Compound, Symmetry, Method, Remark, Result
Ti₂RhPd, Pmmm, ML-r2SCAN, -, shear modulus 59 GPa
"ScNbO₄(110)/Mo(110), fit 2", -, ML-r2SCAN+rVV10, this method failed a lab check, work of interfacial separation 2.10 J/m^2
"amorphous SiO2/HfO2 with an oxide layer of 50% Al and 50% C, at 3.6×10¹⁴ cations/cm²", -, ML-r2SCAN, a learned potential made the glass; this method failed a lab check; the HfO2 is largely crystalline, ΔV_th -0.092 V
BiCoO₂F, P1, ML-HSE06, -, estimated bandgap 3.17 eV